Estimated by a model fitted to DFT

We ran estimated HSE on Ag on Hf's site next to Y on Hf's site in monoclinic HfO2 (P21/c) and found that its binding energy Eb (Ag_Hf^{2-} + Y_Hf^{-} → (Ag_Hf-Y_Hf)^{3-}, energy cost of separating the pair) is -0.18 eV.